formula	space group	case	theory	remark	result
ZrAs/Si(110) Schottky junction	-	-	ML-r²SCAN with HSE06 band edges	this method failed a lab check	electron barrier 0.36 eV
Fd-3m Ca2Ta2O7(110) on P-3m1 Ag2F(01-11)	-	-	ML-r²SCAN+rVV10	this method failed a lab check	work of separation 0.96 J/m²
tungsten trioxide	P2₁/c, monoclinic	substitutional Nb impurity at the W site, in the growth regime where the defect forms most readily	ML-r²SCAN with HSE06 band edges	further charges may be stable	formation energy with Fermi level in mid gap 1.36 eV
K3GaAs2	Ibam	(121) surface	ML-r²SCAN	-	surface energy 0.27 J/m²
MgCd₄Te₅	R3m, rhombohedral	substitutional Li impurity at the Mg site	ML-HSE	further charges may be stable	transition level above valence band (0/-1) 0.08 eV
Y₂AuZn₅	Cmcm, orthorhombic	neutral Zn vacancy, under zinc-rich conditions	ML-r²SCAN	-	formation energy 1.01 eV
amorphous C₄₈Si₂₉N₂₃ (mass density 2.683 g cm⁻³)	-	-	ML-r²SCAN+rVV10	a learned potential made the glass	formation energy -0.07 eV/atom
SmTc3Pt2	P6/mmm	-	ML-r²SCAN	-	shear modulus 68 GPa
palladium containing dissolved potassium at 650 kelvin	-	-	ML-r²SCAN	-	free energy of segregation to grain boundaries -0.95 eV
Zn₂₆CdO₂₇	F4̄3m, cubic	(110)-oriented surface	ML-r²SCAN	-	ionization energy 6.07 eV
WB2 on Si(001), with segregated As	-	-	ML-r²SCAN with HSE06 band edges	this method failed a lab check	electron barrier 0.37 eV
Gd₂Ti₄O₁₁	C2/c, monoclinic	Ti-on-Gd antisite	ML-r²SCAN with HSE06 band edges	further charges may be stable	transition level above valence band (+1/0) 3.76 eV